About these data: all values are estimated by a machine-learned model of the named method and are neither calculated nor measured. Some random noise has been added.

The ML-estimated r²SCAN+rVV10 prediction for the interfacial work of separation (both surfaces relaxed, impurity retained by the one that binds it more strongly) of the In (101)/Sr-terminated SrMoO3 (001) (cubic perovskite structure) interface after the addition of an amount of hydrogen equivalent to 0.62 ML (remark: this method has passed no lab check, and failed one on pairs that react) is 0.7 J/m².
For the binding energy of the complex for neutral defects (> 0 is attractive) for the yttrium–sulfur complex (Y_Si–Sᵢ) in zinc-blende Si₀.₅Ge₀.₅ (modeled as an ordered alloy), the ML-estimated hybrid DFT (HSE06) value is 1.82 eV.
Method: ML-estimated hybrid DFT (HSE06); property: binding energy (positive if they attract) (between neutral defects); structure: Zn on Ge's site next to interstitial vanadium in diamond-cubic Ge (Fd-3m); value: about 1.9 eV.
When the complex formed when one zinc atom in an interstitial position joins the Mg4V complex in diamond cubic Si (Fd-3m) is treated with ML-estimated hybrid DFT (HSE06), the interstitial detachment energy (cost of moving the added interstitial far from the cluster, all species neutral) is 3.22 eV.
Modelling Br on O's site next to interstitial Li in α-quartz SiO2 (P3221) with ML-estimated hybrid DFT (HSE06), one finds that the association energy (neutral defects, positive means attraction) is -0.7 eV.
The ML-estimated DFT (r2SCAN) functional places the relaxed adhesion energy (work per area to split the interface, minimized over which surface keeps the impurity) for the Tl (0001)/Ga2O3 (100) (β-gallia structure) boundary decorated with 8.5 atoms of phosphorus per square nanometre (remark: not checked against measurements) at 0.12 J/m².
For the defect in diamond-cubic Ge (Fd-3m) made by adding one chlorine atom in an interstitial position to a vacant site bordered by two Te in substitutional positions (remark: all defects neutral), the interstitial-to-cluster binding energy expected from ML-estimated hybrid DFT (HSE06) is about 2.7 eV.
The ML-estimated DFT (r2SCAN) result for the best-site segregation energy of a substitutional beryllium atom where TaGe2 meets Si (001) (remark: an idealized interface) is about -1.91 eV.
For the phosphorus-on-Si substitution at the interface of Si (111) with an overlayer of LaB6 (remark: an idealized interface), the ML-estimated DFT (r2SCAN) solute segregation energy (energy with the dopant at its preferred interface site less that with it in the semiconductor) is -0.8 eV.
Note on the Ag–vacancy pair (v(Ge)–Ag(Ge)) in diamond-cubic germanium: E_b for neutral pair from neutral constituents (energy released on pairing) with ML-estimated hybrid DFT (HSE06) is 1.47 eV.
For the work of separation for TiN (001) on HfSi (111) (FeB structure) with chlorine at a coverage of 0.50 ML trapped beneath the film (remark: this method has passed no lab check, and failed one on pairs that react), the ML-estimated r²SCAN+rVV10 value is 0.9 J/m².
We report the ML-estimated DFT (r2SCAN) segregation energy (dopant energy at the best interface site minus that inside the semiconductor) for one aluminum atom in place of a host Si atom at the interface between K and Si (001) (remark: an idealized interface) as -1.1 eV.
The value we adopt for the ML-estimated r²SCAN+rVV10 work of separation (relaxed, with the impurity staying on whichever surface gives the lower energy) of the Pd (111)/IrO2 (101) (rutile structure) interface with hydrogen impurities at 7.1e14 cm⁻² (remark: this method has passed no lab check, and failed one on pairs that react) is about 1.5 J/m².
What does ML-estimated r²SCAN+rVV10 give for the relaxed work of separation of NiAl (110) bonded to HfN (001) (rock salt structure) with nitrogen impurities at 6.5e14 cm⁻² in between (remark: this method has passed no lab check, and failed one on pairs that react)? about 3.6 J/m².
